Neural-network predictions for possibly hypothetical materials:

[ML-r²SCAN] MgYTe2 [P4/mmm, tetragonal]: predicted band gap = 0.0 eV